Estimated by a model fitted to DFT

Compound & System & Functional & Migration barrier [eV] \\
\hline
bulk 2H-moly disulfide & tungsten hopping between interstitial positions, q=+2 & ML-predicted DFT-r2SCAN & 1.25 \\
rhombohedral lithium metatantalate & barium hopping between interstitial positions, q=+2 & surrogate DFT-r2SCAN & 2 \\